Rough figures, taken from calculations and perturbed at random.

For reference, the approximate r²SCAN+rVV10 with HSE06 band edges electron barrier for a film of Rh(001) on Na₂O(111) is 2.59 eV.
For the Ge–HgₓZn₁₋ₓS (x = 0.375) heterointerface, coherently strained to (110)-oriented GaAs, the hole barrier from the first layer into the second expected from approximate HSE06 + SOC is about 1.63 eV.
Estimated segregation energy from the bulk for As substituting for Ge in plane 4 (site 3, 1 Ge and 3 Si neighbors) at the a-Ti₀.₅₀(Si,Ge)0.50/Si₀.₅Ge₀.₅ interface, sample 2 (approximate r²SCAN (VASP, unrelaxed)): about -0.25 eV.
Using approximate DFT (r2SCAN), we find that the partition energy (inside Si less inside Si0.75Ge0.25) for Te_Ge or Te_Si at the interface between Si and the Si₀.₇₅Ge₀.₂₅(001) substrate (impurity sheet density 1.66×10¹⁴ cm⁻²) (remark: the alloy is an ordered stand-in) is -0.07 eV.
Approximate DFT (r2SCAN) puts the segregation energy per defect for a (20-23) grain boundary in Ru with O in hole 1 at -2.5 eV.
Within approximate hybrid DFT (HSE06), the binding energy (positive if they attract) (between neutral defects) for Ag on Cd's site next to Ga on Cd's site in zinc-blende CdTe (F-43m) comes to 1.23 eV.
Density functional theory with approximate r²SCAN+rVV10 with HSE06 band edges puts the hole barrier from the lower sheet into the upper for a WSi₂N₄/MoₓW₁₋ₓTe₂ (x = 0.75) van der Waals heterostructure (remark: this method failed a lab check: barrier for holes) at about 0.7 eV.
Approximate DFT (r2SCAN) puts the unrelaxed work of separation for OsZr on amorphous Al2O3 (remark: a learned potential made the glass) at 3.06 J/m².
Note on vacancy-mediated zirconium diffusion on the titanium sublattice in anatase O₂Ti (-4 charge state) (remark: The r2SCAN search in 96 sites also met a path whose top is at only about 2.0 eV): top of the highest hop in which the guest moves with approximate DFT (r2SCAN) is about 2.3 eV.
Density functional theory with approximate r²SCAN+rVV10 with HSE06 band edges puts the hole barrier from the lower sheet into the upper for a SnSe/PtSe₂ van der Waals heterostructure (remark: this method failed a lab check: barrier for holes) at about -0.6 eV.
The table lists the approximate DFT (r2SCAN) activation energy of diffusion for vacancy-mediated molybdenum diffusion on the platinum sublattice in fcc Pt as about 3.39 eV.
Note on the Si/Si₀.₇₅Ge₀.₂₅(001) heterojunction with Cl incorporated interstitially at the interface (impurity sheet density 1.66×10¹⁴ cm⁻²) (remark: the alloy is an ordered stand-in): partition energy (inside Si less inside Si0.75Ge0.25) with approximate DFT (r2SCAN) is about -0.02 eV.
Density functional theory with approximate DFT (r2SCAN) puts the activation energy of diffusion for vacancy-mediated copper diffusion on the titanium sublattice in hcp Ti at about 3.3 eV.
Turning to a complex of a nitrogen dopant on a selenium site and a lithium dopant on a zinc site in sphalerite SeZn (remark: the host may rearrange around Li_Zn–N_Se(+1)), the approximate hybrid DFT (HSE06) metastable transition level below conduction band (+1/0) amounts to 2.19 eV.
Checked the approximate r²SCAN (Ansatz, on a learned potential's structure, cutoff ev: 600, mesh ang: 50) segregation energy per defect for a Σ27(115) grain boundary in Cu with O for its roomy atom, in a 3-fold cell and got about 0.1 eV.
